These calculated values have been blurred a little, so none is exact

approximate HSE06 predicts that Ga_Al–Hf_Al in θ-Al2O3 (space group C2/m) has a binding energy E_b (Fermi level at the conduction band minimum, energy released on pairing) of 0.73 eV. approximate r²SCAN gives migration of the phosphorus interstitial in anatase TiO2 (space group I41/amd) (+5 charge state) a ΔE_m for 3D migration of 2.39 eV. approximate r²SCAN predicts that migration of the argon interstitial in rhombohedral LiTaO3 (space group R3c) (neutral) has a ΔE_m for 3D migration of 2.28 eV. approximate HSE06 predicts that C_Si–In_Si in diamond cubic Si has a binding energy E_b ((C_Si–In_Si)′ from C_Si^× + In_Si′, energy released on pairing) of 0.29 eV. approximate HSE06 gives Si_Ga–H_i in wurtzite GaN a binding energy E_b (Fermi level at the conduction band minimum, energy released on pairing) of 0.91 eV. approximate r²SCAN gives B migration by the interstitial mechanism in Ir (space group Fm-3m) (fcc) a ΔE_m for 3D migration of 2.29 eV. approximate HSE06 predicts that F_O–Si_Sc in bixbyite Sc2O3 has a binding energy E_b (neutral pair from neutral constituents, energy released on pairing) of 1.43 eV. approximate HSE06 predicts that Ge on Si's site next to Mg on Si's site in β-Si3N4 (space group P63/m) has a (0/-) acceptor level above the valence band of 0.34 eV. approximate r²SCAN predicts that Sn migration by the interstitial mechanism in SiC (space group P63mc) (4H, charge 0) (remark: r2SCAN's barrier changed by +0.55 eV from the smaller supercell to the larger, so it may not be converged in the cell's size) has a (0 0 1) in-plane migration barrier of 2.97 eV. approximate HSE06 gives a S_O center in monoclinic HfO2 (space group P21/c) (remark: S_O(+8) may not be converged; the host may rearrange around S_O(+6); S_O(+6) may not be converged) a (8+/6+) transition level above the valence band of 0.24 eV. approximate HSE06 predicts that V_Sn–H_i in tetragonal SnO has a binding energy E_b (Fermi level at the valence band maximum, energy released on pairing) of 1.73 eV. approximate r²SCAN predicts that W migration by the interstitial mechanism in La2O3 (space group P-3m1) (hexagonal, charge +6) has a (0 0 1) in-plane migration barrier of 2.21 eV. approximate HSE06 gives Cd_In–V_P in cubic InP (space group F-43m) a binding energy E_b ((Cd_In–V_P)^•• from Cd_In′ + V_P^•••, energy released on pairing) of 1.17 eV. approximate HSE06 predicts that N_Ge–Sn_Ge in diamond-cubic Ge (space group Fd-3m) has a binding energy E_b (Fermi level in the middle of the gap, energy released on pairing) of 0.9 eV. approximate HSE06 gives B_C–B_C in C (space group Fd-3m) a binding energy E_b ((B_C–B_C)^× from B_C′ + B_C′ + 2 h⁺, energy released on pairing) of 1.69 eV. approximate r²SCAN predicts that migration of the molybdenum interstitial in wurtzite ZnO (space group P63mc) (+4 charge state, unpaired electrons: 2) (remark: In r2SCAN a form with the displaced host atom further from the guest, or the host further rearranged, lies up to 0.8 eV below the lowest compact form) has a (0 0 1) in-plane migration barrier of 1.25 eV.